According to ML-r²SCAN with HSE06's shift, Nb0.76Te0.24Ox glass (remark: a learned potential made the glass; this method failed a lab check) has a predicted Tauc gap of 3.87 eV.
At the ML-r²SCAN with HSE06's shift level, Al0.52Hf0.38Ta0.1Ox glass (remark: a learned potential made the glass; this method failed a lab check) shows a predicted Tauc gap of 5.20 eV.
At the ML-r²SCAN+rVV10 level, Ba4As3 (barium arsenide) (I-43d) shows a plasma frequency of 1.56 eV.
According to ML-HSE06+SOC, the In0.0625Al0.3125Ga0.625P–AlGaAs (43.75% Al) heterointerface, (110) orientation, at the in-plane lattice constant of GaAs (remark: this method failed a lab check) has an electron barrier from the first layer into the second of 0.23 eV.
According to ML-DFT-r2SCAN, Bi6ZnO4(PO4)4 (P-1) has a shear modulus of 38.6 GPa.
At the ML model of an optimally tuned hybrid with spin-orbit coupling level, Li3CaAl2P5 (lithium calcium aluminum phosphide) (P6_3/mmc) shows a predicted band gap of 1.39 eV.
According to ML-r²SCAN+rVV10, monolayer PtTe2 on Re(0001) has a unrelaxed work of separation of 1.73 J/m².
At the ML-r²SCAN+rVV10 level, Rb2LaPuTe4 (P21/c) shows a shear modulus of 14.6 GPa.
At the ML-DFT-HSE06 level, the (11-1) face of YNaMo2O8 (yttrium sodium molybdenum oxide) (C2/m) (from the bulk band edges) shows an ionization energy of 8.74 eV.
At the ML-DFT-r2SCAN level, Mg2Be4Br2N3Cl (Pna2_1) shows a static dielectric constant of 8.7.
At the ML-r²SCAN+rVV10 level, P0.78Te0.22Ox glass (remark: a learned potential made the glass) shows a Young's modulus of 54 GPa.
At the ML-r²SCAN+rVV10 level, As0.5Te0.32Ge0.18 glass (remark: a learned potential made the glass) shows a Young's modulus of 25.5 GPa.